Estimates from a network trained on simulations for known or invented materials:

amorphous Si0.7P0.3O2.15 on monolayer MoSe2 / ML-r2SCAN with hybrid band edges (remark: a learned potential made the glass; this method failed a lab check) / conduction band offset (barrier for electrons) 2.5 eV
a-Al₀.₅Sr₀.₅O₁.₅Sc₀.₁₇ on GaN / ML-r2SCAN with hybrid band edges (remark: a learned potential made the glass; this method failed a lab check) / conduction band offset (barrier for electrons) 2.0 eV